Estimates for ideal, clean interfaces

trigonal Ni₂In₃(101̄0)/orthorhombic InOF(100) / ML-estimated r2SCAN+rVV10 (remark: this method failed a lab check: work of separation) / work of separation 1.79 J/m²